Machine-learning estimates, not calculations

According to ML-r2SCAN+rVV10, ThSe2 (100) covered by MgSb2O6 (100) has a work per unit area to separate the interface into two free surfaces of 0.81 J/m2.
At the ML-r2SCAN+rVV10 level, AgIn5Se8 (001) covered by Ti2C (100) (remark: this method failed a lab check: work of separation) shows a work per unit area to separate the interface into two free surfaces of 2.35 J/m2.